ML-r2SCAN gives intermetallic CaPt [P6_3/mmc, hexagonal] a resistivity at 300 K of 12.8 μΩ cm.